Neural-network predictions for materials that may not exist (not simulated directly)

ML-r²SCAN on a learned potential's paths run on Sr₃WO₆ (tristrontium tungstate) in R-3, oxygen vacancy diffusion, ion charge: -2, path: the easiest finished: migration barrier = 1.03 eV
ML-r²SCAN run on HfTaN₂ in P4/mmm, neutral vacancy on the tantalum sublattice (V(Ta)), at the Ta-rich extreme finished: defect formation energy = -0.43 eV
ML-r²SCAN run on SrZnAu2O3 in Pmmn finished: hole mass = 0.84 m_e
ML-r²SCAN+rVV10 run on lithium(110) on X1 oxyorthosilicate-structured lanthanum oxyorthosilicate (−101) (remark: this method failed a lab check) finished: work of separation = 0.97 J/m²